Estimates, from a fitted model

For each compound: ML-estimated melting point [K]; ML-estimated Debye temperature [kelvin]
Fe2P3Br13 442 127
ErCd3 1166 211
Li<sub>2</sub>ZnSiS<sub>4</sub> 1265 373
IF 352 138
AlH7Ni2 752 540
Br<sub>6</sub>Rb<sub>2</sub>Zr 1013 136
SiCu 940 431
AlRhO 1847 474
Zr<sub>5</sub>N<sub>6</sub> 2818 589
K<sub>4</sub>LaMnCl<sub>9</sub> 841 215
K<sub>3</sub>LaCl<sub>6</sub> 939 195
OTeZr 1771 253
zircon-type O<sub>4</sub>SiTi 1796 792
EuMn (space group Pm-3m, no. 221) 1105 193
Ba<sub>3</sub>H<sub>6</sub>I<sub>2</sub>Na<sub>2</sub>O<sub>12</sub> 914 265
InCl<sub>3</sub> 681 166